crystal, space group, case, method, remark, result
"amorphous Hf–B–O (18.2 at.% Hf, 18.2 at.% B and 63.6 at.% O)", -, -, ML-r2SCAN+rVV10, a learned potential made the glass, density 6.25 g/cm³
amorphous SiS (atomic ratio Si:S = 31:69), -, -, ML-r2SCAN+rVV10, a learned potential made the glass, Young's modulus 11.9 GPa
hexagonal TaBeAl, P63/mmc, (10-10) face, ML-r2SCAN meta-GGA, -, work function 4.68 eV
Br3ClO3F10, C2, -, ML-HSE06 hybrid DFT, -, electronic permittivity 2.64
Rb6Fe6GeSi17O48, P1, "neutral O vacancy, O-rich", ML-r2SCAN+U, -, formation energy 2.76 eV
La3Zn4Al2, C2/m, -, ML-r2SCAN meta-GGA, -, plasma frequency 2.86 eV
orthorhombic Na2CaMgSb2, Pmc21, -, ML-HSE06 hybrid DFT, -, predicted band gap 1.32 eV
monoclinic VFeCu2Ge2O9, C2, -, ML-HSE06 hybrid DFT, -, predicted band gap 1.89 eV
trigonal Ba2SeI2, P-3m1, -, ML-r2SCAN+rVV10, -, electron effective mass 0.61 m_e
"crystalline ReHf/amorphous Al2O3 gate stack, interfacial oxygen 2 nm⁻²", -, -, ML-r2SCAN meta-GGA, a learned potential made the glass; this method failed a lab check, effective work function 3.71 eV
"β-AlGaO3/β-Al0.75In0.5Ga0.75O3 heterostructure, (010) orientation, at the in-plane lattice constant of β-Al0.5Ga1.5O3", -, -, an ML model of a dielectric-dependent hybrid + spin-orbit coupling, this method failed a lab check, hole barrier from the first layer into the second -0.09 eV
Sn, Fm-3m, dilute Ir solute, ML-r2SCAN meta-GGA, -, heat of solution from its element 0.40 eV
Fd-3m Mg2GeO4(110) on P42/nmc HfO2(101), -, -, ML-r2SCAN+rVV10, this method failed a lab check, work of separation 2.21 J/m²
monoclinic Ca2Co2CP2, C2/m, -, ML-r2SCAN meta-GGA, -, formation energy -0.66 eV/atom
amorphous ZrTaSe (atomic ratio Zr:Ta:Se = 60:11:29), -, -, ML-r2SCAN+rVV10, a learned potential made the glass, density 7.31 g/cm³
"LaScO3/La0.5Bi0.5ScO3 heterostructure, (001) orientation, at the in-plane lattice constant of BiScO3", -, -, an ML model of a dielectric-dependent hybrid + spin-orbit coupling, this method failed a lab check, hole barrier from the first layer into the second -0.77 eV
Co2B2O7, C2/c, -, ML-GW (G0W0@r2SCAN), -, predicted band gap 1.17 eV
triclinic Na8Nb8O24·6H2O, P-1, -, ML-r2SCAN meta-GGA, -, electron effective mass 4.5 m_e
trigonal ScZnSnH, P3m1, -, ML-HSE06 hybrid DFT, -, formation energy -0.43 eV/atom
triclinic C18H12N2O4Zn, P-1, -, ML-r2SCAN+rVV10, -, bulk modulus 18.4 GPa
amorphous SiO2/HfO2 gate stack with 75% Ag–25% Zr oxide dipole layer, -, -, ML-r2SCAN meta-GGA, a learned potential made the glass; this method failed a lab check; the HfO2 is largely crystalline, threshold shift -0.843 V
cubic Mo3Ni, Pm-3n, -, "ML-r2SCAN, from the Fermi surface", -, mean plasma frequency 4.49 eV
amorphous Ga69Y31 oxynitride with 33% N, -, -, ML-r2SCAN meta-GGA, a learned potential made the glass, formation energy -2.09 eV/atom
monoclinic C8H4O4Sb, C2, -, ML-r2SCAN and r2SCAN+rVV10, -, static dielectric constant 5.54
"amorphous Mg–Ti–O (40.8 at.% Mg, 6.1 at.% Ti and 53.1 at.% O)", -, -, ML-r2SCAN+rVV10, a learned potential made the glass, density 3.09 g/cm³
4H-SiC channel with an amorphous Ba0.8Ho0.2O1.1 dielectric, -, -, ML-r2SCAN with hybrid band edges, a learned potential made the glass; this method failed a lab check; 4f levels left out, electron barrier -0.45 eV
Y(0001)–1L GaTe interface, -, -, ML-r2SCAN+rVV10 with HSE06 band edges, this method failed a lab check, electron barrier 1.00 eV
tetragonal TaAl5SO13, P42/mcm, -, ML-r2SCAN meta-GGA, -, predicted band gap 3.40 eV
SiGe3 channel with an amorphous TaO1.82N0.45 dielectric, -, -, ML-r2SCAN with hybrid band edges, a learned potential made the glass; this method failed a lab check, electron barrier 0.90 eV
triclinic SrZn4S5, P-1, -, ML-r2SCAN and r2SCAN+rVV10, -, electronic permittivity 5.29
amorphous NbBP (atomic ratio Nb:B:P = 4:28:68), -, -, ML-r2SCAN meta-GGA, a learned potential made the glass, density 3.78 g/cm³
monoclinic Cu2CdSnTe2Se2, C2, zirconium dopant on a cadmium site, ML-HSE06 hybrid DFT, further charges may be stable, transition level above valence band (+1/0) 0.61 eV